Surrogate-model predictions for materials that may not exist:

We ran ML-DFT-r2SCAN on MoTh<sub>3</sub>Y<sub>4</sub>N<sub>10</sub> in C2/m and found that its m<sub>e</sub>* is 1.06 m_0. When the Rh(110)–1L-SnS<sub>2</sub> interface is calculated with ML-r²SCAN+rVV10, the unrelaxed work of separation W<sub>sep</sub> is 5.01 J m⁻². We ran ML-DFT-r2SCAN on Te and Cd on each other's sites in CaCdTe2 in P-421m (charge: 0) and found that its antisite pair formation energy (nearby sites) is 3.45 eV. We ran ML-r²SCAN+rVV10 with HSE06 band edges on tetragonal CdSnP<sub>2</sub>(100) covered by orthorhombic Y<sub>3</sub>Ge<sub>5</sub>(011) (remark: this method failed a lab check) and found that its barrier height Φ<sub>Bn</sub> is 0.38 eV. We ran ML-DFT-r2SCAN on MgSc<sub>3</sub>Si<sub>5</sub>V<sub>6</sub>N<sub>15</sub> in C2 and found that its predicted VBM–CBM gap is 0.16 eV. We ran ML-r²SCAN with HSE06 band edges on a Mo<sub>3</sub>Ga/AlGaN<sub>2</sub>(0001) Schottky junction (remark: this method failed a lab check) and found that its barrier height Φ<sub>Bn</sub> is 1.54 eV. We ran ML-DFT-r2SCAN on melt-quenched amorphous Fe<sub>69</sub>B<sub>22</sub>Y<sub>9</sub> (remark: a learned potential made the glass) and found that its mass density (ρ) is 6.74 g/cm³. When the Be<sub>2</sub>SrSiN<sub>4</sub>(11-21) surface in P31c is calculated with ML-DFT-r2SCAN, the surface energy per unit area is 1.17 J m⁻². When amorphous Al91Sn9 oxide is calculated with ML-r²SCAN with HSE06's shift (remark: a learned potential made the glass; this method failed a lab check), the predicted Tauc-plot optical bandgap is 4.44 eV. When an isolated Cr impurity in rhenium in Pm-3n is calculated with ML-DFT-r2SCAN, the dissolution energy from the elemental solute is 0.01 eV. When tetragonal InGaSb<sub>2</sub>(112) [zincblende (110)] grown on trigonal CdAs<sub>2</sub>O<sub>6</sub>(10-10), fit 3 is calculated with ML-r²SCAN+rVV10 (remark: this method failed a lab check), the ideal work of separation is 0.99 J m⁻². When B<sub>C</sub> in carbon in Fd-3m is calculated with ML-DFT-HSE06 (remark: further charges may be stable), the E(−1/0) - E<sub>VBM</sub> is 0.52 eV. We ran ML-DFT-r2SCAN on an isolated Te impurity in zirconium in P6<sub>3</sub>/mmc and found that its dissolution energy from the elemental solute is -1.09 eV. We ran ML-r²SCAN+rVV10 on the Sn<sub>2</sub>O<sub>5</sub>(001) surface in P2<sub>1</sub> and found that its IP is 7.87 eV. When V3Pt on AlN(0001) is calculated with ML-r²SCAN with HSE06 band edges (remark: this method failed a lab check), the barrier height Φ<sub>Bn</sub> is 2.61 eV. When Ag3SF in P21 is calculated with ML-DFT-HSE06, the predicted VBM–CBM gap is 0.97 eV.